Estimates from a network trained on simulations for known or invented materials (not simulated directly).

We ran ML-DFT-r2SCAN on Ba2SrGa in P4/mmm and found that its bulk modulus is 15.0 GPa.